| Compound | Method | Remark | Formation energy [eV/atom] |
|---|---|---|---|
| amorphous Sb41Si12Te47 | ML-r2SCAN+rVV10 | a learned potential made the glass | 0.05 |
| amorphous HfSi4 | ML-DFT (r2SCAN) | a learned potential made the glass | 0.01 |
| amorphous Mg17Sb18Te65 | ML-r2SCAN+rVV10 | a learned potential made the glass | -0.22 |
| amorphous Sb25Ge6Se64S5 | ML-r2SCAN+rVV10 | a learned potential made the glass | -0.13 |